{"compound": "Zr3Cu4SiGe3", "space_group": "R3m", "method": "ML-r2SCAN meta-GGA", "estimated energy gap [eV]": 0.00}